Estimates for ideal, clean interfaces

- orthorhombic CrB(111)/rhombohedral CdCN2(01-12) stack: ML-r2SCAN+rVV10 (remark: this method failed a lab check: work of separation) work of separation 1 J/m²
- tetragonal FeNi(101)/tetragonal Mo2N(001) stack: ML-r2SCAN+rVV10 work of separation 3.7 J/m²
- face-centered cubic Pb(111)/tetragonal CdAs2(100) stack: ML-r2SCAN+rVV10 (remark: this method failed a lab check: work of separation) work of separation 0.8 J/m²
- tetragonal TiSb2(110)/cubic CaSe(100) stack: ML-r2SCAN+rVV10 (remark: this method failed a lab check: work of separation) work of separation 0.4 J/m²
- WC-type ZrTe(10-11)/ζ-Fe2N-type W2C(111) stack: ML-r2SCAN+rVV10 work of separation 3.3 J/m²
- hexagonal MgTe(10-10)/t-HfO2(001) stack: ML-r2SCAN+rVV10 work of separation 0.7 J/m²
- tetragonal TiAl3(001)/tetragonal Zr3Si(100) stack: ML-r2SCAN+rVV10 work of separation 3.3 J/m²
- tetragonal Ba2SnO4(001)/cubic perovskite KTaO3(110) stack: ML-r2SCAN+rVV10 work of separation 0.5 J/m²
- P-3m1 MgBe2N2(0001) on Fm-3m CaF2(111): ML-r2SCAN+rVV10 work of separation 0.5 J/m²
- antifluorite Ir2P(111)/cubic Ni3Ge(111) stack: ML-r2SCAN+rVV10 work of separation 3.5 J/m²
- hexagonal Ti(0001)/trigonal Nd2O2Se(0001) stack: ML-r2SCAN+rVV10 (remark: this method failed a lab check: work of separation) work of separation 2.3 J/m²
- Pm-3m TmAu(100) on I4/mmm K2MgH4(001): ML-r2SCAN+rVV10 (remark: this method failed a lab check: work of separation) work of separation 0.7 J/m²
- P-3m1 Ag2F(10-10) on Pbcn CaB2O4(001): ML-r2SCAN+rVV10 (remark: this method failed a lab check: work of separation) work of separation 0.6 J/m²
- body-centered cubic W(110)/rhombohedral CaSnF6(01-12) stack: ML-r2SCAN+rVV10 (remark: this method failed a lab check: work of separation) work of separation 0.7 J/m²
- orthorhombic Ti6Ge5(010)/orthorhombic Pd3B(001) stack: ML-r2SCAN+rVV10 work of separation 3.3 J/m²
- orthorhombic TiSi(210)/ζ-Fe2N-type W2C(010) stack: ML-r2SCAN+rVV10 work of separation 4.3 J/m²
- orthorhombic IrGe(011)/cubic ScSe(100) stack: ML-r2SCAN+rVV10 work of separation 2 J/m²
- cubic LaPt2(111)/rhombohedral MgPSe3(0001) stack: ML-r2SCAN+rVV10 (remark: this method failed a lab check: work of separation) work of separation 1.4 J/m²
- cubic Ir3Ge7(100)/rhombohedral Ca2AsI(10-14) stack: ML-r2SCAN+rVV10 (remark: this method failed a lab check: work of separation) work of separation 1.1 J/m²
- cubic VH2(110)/rhombohedral RbDyS2(10-14) stack: ML-r2SCAN+rVV10 (remark: this method failed a lab check: work of separation) work of separation 1.3 J/m²
- cubic TiC(100)/cubic LaPt2(110) stack: ML-r2SCAN+rVV10 work of separation 2.7 J/m²
- body-centered cubic Mo(111)/rhombohedral KHoS2(10-11) stack: ML-r2SCAN+rVV10 (remark: this method failed a lab check: work of separation) work of separation 1.5 J/m²
- hexagonal YGa2(10-11)/tetragonal BAsO4(100) stack: ML-r2SCAN+rVV10 (remark: this method failed a lab check: work of separation) work of separation 1.3 J/m²
- cubic CeO2(110)/rhombohedral NaTmS2(10-14) stack: ML-r2SCAN+rVV10 work of separation 1.3 J/m²
- tetragonal LaOBr(001)/cubic CuI(100) stack: ML-r2SCAN+rVV10 work of separation 0.3 J/m²
- orthorhombic LaRhO3(001)/rhombohedral InF3(01-12) stack: ML-r2SCAN+rVV10 work of separation 1.9 J/m²
- Ca(001)/ZrN(001) interface: ML-r2SCAN+rVV10 (remark: this method has passed no lab check, and failed one on pairs that react) work of separation 1.3 J/m²
- hexagonal YSi2(10-10)/chalcopyrite MgGeP2(001) stack: ML-r2SCAN+rVV10 (remark: this method failed a lab check: work of separation) work of separation 1.8 J/m²
- face-centered cubic Rh(110)/rhombohedral ZrCl2(0001) stack: ML-r2SCAN+rVV10 (remark: this method failed a lab check: work of separation) work of separation 0.5 J/m²
- P4/nmm ZrS(001) on R-3 MgPdF6(01-12): ML-r2SCAN+rVV10 (remark: this method failed a lab check: work of separation) work of separation 2.9 J/m²
- D03 LaMg3(110)/orthorhombic ZnSiN2(010) stack: ML-r2SCAN+rVV10 (remark: this method failed a lab check: work of separation) work of separation 2.2 J/m²
- SiO2(100) (I-42d)/α-NaFeO2-type KBiS2(10-14) stack: ML-r2SCAN+rVV10 work of separation 1.1 J/m²